Rough figures, taken from calculations and perturbed at random.

If approximate hybrid DFT (HSE06) is used for interfacial Si occupying Al or In lattice sites in the In₀.₅Al₀.₅As/InP(001) heterostructure (1.43·10¹⁴ at./cm²), the resulting segregation energy (from the interior of InP) is about 0.0 eV.
For reference, the approximate hybrid DFT (HSE06) segregation energy (from the interior of In0.5Ga0.5As) for substitutional Fe on the Al, Ga or In site at the In₀.₅Al₀.₅As/In₀.₅Ga₀.₅As(001) heterointerface (1.44·10¹⁴ at./cm²) is about 0.01 eV.
For a system consisting of Si in place of Al or Ga at the interface of Al0.5Ga0.5As on GaAs(001) (1.56×10¹⁴ per cm²), the approximate hybrid DFT (HSE06) segregation energy (from the interior of Al0.5Ga0.5As) is about 0.01 eV.
What does approximate DFT (r2SCAN) give for the segregation energy (from the interior of In0.5Ga0.5P) of interfacial Al occupying Ga or In lattice sites in the In₀.₅Ga₀.₅P/GaAs(001) heterostructure (1.56·10¹⁴ at./cm²)? about 0.1 eV.
Method: approximate DFT (r2SCAN); property: segregation energy (from the interior of GaN); structure: H as an interstitial at the interface of Al0.25Ga0.75N on GaN(0001) (2.85×10¹⁴ per cm²); value: about 0.0 eV.
The approximate DFT (r2SCAN) functional places the segregation energy (from the interior of In0.25Ga0.75N) for interfacial Zn occupying Ga or In lattice sites in the In₀.₂₅Ga₀.₇₅N/GaN(0001) heterostructure (2.85·10¹⁴ at./cm²) at 0.0 eV.
We report the approximate hybrid DFT (HSE06) segregation energy (from the interior of Si) for B in place of Ge or Si at the interface of Si0.5Ge0.5 on Si(001) (1.69×10¹⁴ per cm²) (remark: the alloy is an ordered stand-in) as about -0.2 eV.
We consider Sc in place of Ga or In at the interface of In0.5Ga0.5P on GaAs(001) (1.56×10¹⁴ per cm²), for which the approximate hybrid DFT (HSE06) segregation energy (from the interior of GaAs) is -0.34 eV.
Checked the approximate hybrid DFT (HSE06) segregation energy (from the interior of GaN) for antimony substituted for nitrogen at the interface of In₀.₂₅Ga₀.₇₅N grown on GaN(0001) (2.85·10¹⁴ at./cm²) and got about -0.6 eV.
For antimony substituted for arsenic at the interface of Al₀.₅Ga₀.₅As grown on GaAs(001) (1.56·10¹⁴ at./cm²), the segregation energy (from the interior of GaAs) at the approximate DFT (r2SCAN) level of theory is 0.05 eV.
With approximate DFT (r2SCAN), the segregation energy (from the interior of Si) for B in place of Ge or Si at the interface of Ge on Si(001) (0.84×10¹⁴ per cm²) is -0.33 eV.
According to approximate DFT (r2SCAN), the segregation energy (from the interior of Si) for Bi substituting for Ge or Si at the Si₀.₅Ge₀.₅/Si(110) heterointerface (1.19·10¹⁴ at./cm²) (remark: the alloy is an ordered stand-in) equals about 0.06 eV.
In approximate DFT (r2SCAN), the segregation energy (from the interior of Si0.25Ge0.75) associated with Na as an interstitial at the interface of Ge on Si0.25Ge0.75(001) (1.59×10¹⁴ per cm²) (remark: the alloy is an ordered stand-in) is 0.03 eV.
